Values estimated by a neural network

compound & symmetry & system & theory & remark & result \\
\hline
ZrTe$_2$/single-layer WS$_2$ contact & - & - & ML-r2SCAN+rVV10 & - & unrelaxed work of separation 0.27 J/m² \\
glassy 63ZrO$_2$-19.2Ga$_2$O$_3$-17.8Al$_2$O$_3$ (mol%) & - & - & ML-r2SCAN+rVV10 & a learned potential made the glass & density 4.86 g/cm³ \\
Cu$_3$Y$_8$LiP$_4$O$_8$ & P6$_3$mc & - & ML-HSE06 & - & predicted band gap 1.15 eV \\
BaCs$_6$F$_8$ & Fm$\bar{3}$m & - & ML-r2SCAN & without LO-TO splitting & highest zone-center phonon 296 cm⁻¹ \\
MnO$_2$ (manganese dioxide) & Pbca & (1 2 1)-oriented surface & ML-r2SCAN & - & surface energy 1.30 J/m² \\
ordered Cd$_{0.5}$Zn$_{0.5}$S & Pna2$_1$ & Al substitutional on Zn (AlZn) & ML-r2SCAN with HSE06 band edges & further charges may be stable & transition level above valence band (0/-1) 2.96 eV \\
PdCaBaO$_3$ & C2/m & - & ML-HSE06 & - & electronic permittivity 4.71 \\
Ni5W3O20 & P1 & neutral W vacancy, W-rich & ML-r2SCAN+U & - & formation energy 10.80 eV \\
Ru$_2$BiO$_5$ & P2$_1$ & (1 0 0)-oriented surface & ML-r2SCAN+rVV10 & - & work function 4.18 eV \\
Ag$_3$SbS$_4$ & Cm & $\mathrm{V_{Ag}}$ migration, path: the easiest & ML-r2SCAN on a learned potential's paths & - & migration barrier 0.31 eV \\
NbP$_{16}$IrRh$_3$ & P3m1 & - & ML-r2SCAN+rVV10 & - & shear modulus 101 GPa \\
NiBa$_3$O$_4$ & R$\bar{3}$c & - & ML-r2SCAN & without LO-TO splitting & highest zone-center phonon 584 cm⁻¹ \\